Predictions of a model fitted to DFT for possibly hypothetical materials (not calculations)

LuSc2Ir [Cmcm], (010) surface; ML-r2SCAN; work function: 2.99 eV